Estimates for ideal, clean interfaces

NiAl(110) (Pm-3m)/AuZn(100) (Pm-3m) by estimated r2SCAN+rVV10 => ideal work of separation (W_sep) 2.69 J m-2
Fm-3m ThN(100) on I4/mcm Mo5Ge3(110) by estimated r2SCAN+rVV10 => ideal work of separation (W_sep) 2.54 J m-2
TaB(010) (Cmcm)/Li3N(11-20) (P6/mmm) by estimated r2SCAN+rVV10 (remark: this method failed a lab check: work of separation) => ideal work of separation (W_sep) 3.32 J m-2
MgAl2O4(110) (Fd-3m)/CsAu(100) (Pm-3m) by estimated r2SCAN+rVV10 => ideal work of separation (W_sep) 0.75 J m-2
Pt3Sn(111)/B-ended aluminium diboride-type MgB2(0001) stack by estimated r2SCAN+rVV10 (remark: this method has passed no lab check, and failed one on pairs that react) => separation work 3.42 J m-2
TaMoN(001) (P4/nmm)/ZrN(100) (Fm-3m) by estimated r2SCAN+rVV10 => ideal work of separation (W_sep) 1.56 J m-2
Fm-3m La(100) on I4/mcm Mo2B(001) by estimated r2SCAN+rVV10 => ideal work of separation (W_sep) 3.03 J m-2
BiInO3(100) (Pna2_1)/LaLuO3(100) (Pnma) by estimated r2SCAN+rVV10 => ideal work of separation (W_sep) 2.51 J m-2
AgAlSe2(103) (I-42d)/LiO(0001) (P6_3/mmc) by estimated r2SCAN+rVV10 => ideal work of separation (W_sep) 0.51 J m-2
AlNbO4(001) (C2/m)/SnSe(100) (Pnma) by estimated r2SCAN+rVV10 => ideal work of separation (W_sep) 0.32 J m-2
ZrSi(010) (Cmcm)/ScSb(100) (Fm-3m) by estimated r2SCAN+rVV10 => ideal work of separation (W_sep) 1.27 J m-2
Bi(0001)/wolframite-type MgWO4(−111) stack by estimated r2SCAN+rVV10 (remark: this method failed a lab check: a work of adhesion's change between two substrates) => separation work 0.33 J m-2